# A fitted model's guesses for known or invented materials

According to ML-DFT-r2SCAN, a neutral Cu vacancy in CuCrS3 in Pnma (Cu-rich) has a formation enthalpy of 1.46 eV.

According to ML-DFT-r2SCAN, the (021) surface plane of ScPtIr2 in Pmmn, no. 59 has a work function Φ of 4.52 eV.

At the ML-r2SCAN with HSE06 band edges level, ZrNi3 on GaN(000-1) (remark: this method failed a lab check) shows a Schottky barrier height for electrons of 0.98 eV.

According to ML-r2SCAN+rVV10 with HSE06 band edges, monoclinic PrCuS2(001) covered by monoclinic Ta2Se3(10-1) (remark: this method failed a lab check; 4f levels left out) has a Schottky barrier height for electrons of 0.92 eV.

At the ML-r2SCAN+rVV10 with HSE06 band edges level, Ag(001)/scheelite-structured LiYF4(101) shows a Schottky barrier height for electrons of 3.92 eV.

At the ML-DFT-r2SCAN level, Pd8SnSb2 in C2/m shows a predicted band-gap energy of 0.00 eV.

At the ML-DFT-r2SCAN level, YMg2Au4In in R-3m, no. 166 shows a modulus of rigidity (G) of 25.1 GPa.

According to ML-r2SCAN+rVV10, monolayer PtS2 on 1T-TaS2 has an unrelaxed work of adhesion of 0.28 J/m2.

According to ML-DFT-r2SCAN, the (01-18) surface plane of Sc3Zr2B4S3 in R-3m, no. 166 has a work function Φ of 3.50 eV.

At the ML-r2SCAN+rVV10 level, the (114) surface plane of Fe4Co in I4/mmm, no. 139 shows a surface energy of 3.07 J/m2.

At the ML-DFT-r2SCAN level, KMgSb6PO13 in Cm (at 300 K) shows an isotopically pure κph of 1.10 W/mK.

According to ML-r2SCAN+rVV10, P9H15NO2 in P1, no. 1 has a hole effective mass of 4.6 m0.